Estimates for ideal, clean interfaces

ML-r2SCAN+rVV10 run on Fm-3m Ag(110) on Pm-3m TmIn3(100) finished: interface separation energy = 1.9 J m⁻²
ML-r2SCAN+rVV10 run on Cu3Au(100) on a CaMg2As2(0001) substrate (remark: this method failed a lab check: work of separation) finished: interface separation energy = 1.6 J m⁻²